Q: What does ML-r2SCAN meta-GGA give for a dilute Ge solute in body-centered tetragonal In?
A: The dissolution energy from the elemental solute is 0.75 eV.